Estimated by a model fitted to DFT

| Formula | Theory | Remark | Interfacial work of separation [J m-2] |
|---|---|---|---|
| P63/mcm Mn5Ge3(10-10) on Pbcn Mo2C(010) | ML-predicted r²SCAN+rVV10 | - | 3.45 |
| SrWO₄(001)/Sr₂ZnN₂(001) interface | ML-predicted r²SCAN+rVV10 | - | 0.79 |
| VH₂(110)/Li(110) interface | ML-predicted r²SCAN+rVV10 | - | 1.66 |
| Ga(010) on a Ta₂Si(101) substrate | ML-predicted r²SCAN+rVV10 | this method has passed no lab check, and failed one on pairs that react | 3.06 |
| PtSb(10-11)/Ir(100) interface | ML-predicted r²SCAN+rVV10 | - | 3.28 |
| YPt₃(100)/V₅Si₃(100) interface | ML-predicted r²SCAN+rVV10 | - | 5.12 |
| Er₂O₂Se(01-11)/MgNb₂O₆(100) interface | ML-predicted r²SCAN+rVV10 | - | 0.86 |
| ZrN(100)/Ba₃P₁₄(010) interface | ML-predicted r²SCAN+rVV10 | this method failed a lab check: work of separation | 0.87 |
| TiRu(111)/hexagonal ZnS(0001)B interface | ML-predicted r²SCAN+rVV10 | this method failed a lab check: work of separation | 2.61 |
| YRh₂(111)/Ho(0001) interface | ML-predicted r²SCAN+rVV10 | - | 3.49 |
| AlGaAs₂(100) [zincblende (110)]/PrScO₃(001) interface | ML-predicted r²SCAN+rVV10 | - | 1.87 |
| Cr₂AlC(0001)/IrGe₄(0001) interface | ML-predicted r²SCAN+rVV10 | - | 3.92 |
| Pd(111)/ZnAl₂O₄(111) interface | ML-predicted r²SCAN+rVV10 | this method failed a lab check: work of separation | 2.52 |
| NbO(110)/Cu₃Sn(100) interface | ML-predicted r²SCAN+rVV10 | - | 1.52 |
| Ir₃Si(101)/Ni(100) interface | ML-predicted r²SCAN+rVV10 | - | 4.61 |
| Li₂Se(111)/Li₂S(111) interface | ML-predicted r²SCAN+rVV10 | - | 0.91 |
| Fm-3m PbSe(100) on I-42m Cu2CdSnTe4(001) | ML-predicted r²SCAN+rVV10 | - | 0.48 |
| cubic CdSe(110)/LuPO₄(100) interface | ML-predicted r²SCAN+rVV10 | - | 0.69 |
| Fm-3m Co(110) on Fm-3m Al(110) | ML-predicted r²SCAN+rVV10 | - | 4.12 |
| Fm-3m PbF2(111) on Fm-3m MnS(100) | ML-predicted r²SCAN+rVV10 | - | 0.85 |
| Ta₂Si(101)/NdHg(100) interface | ML-predicted r²SCAN+rVV10 | - | 2.91 |
| CoSn₂(100)/LaZn(111) interface | ML-predicted r²SCAN+rVV10 | - | 2.42 |
| Fm-3m Co2MnGe(110) on R-3c AlF3(10-14) | ML-predicted r²SCAN+rVV10 | this method failed a lab check: work of separation | 0.53 |
| InPO₄(011)/BaCO₃(101) interface | ML-predicted r²SCAN+rVV10 | - | 1.25 |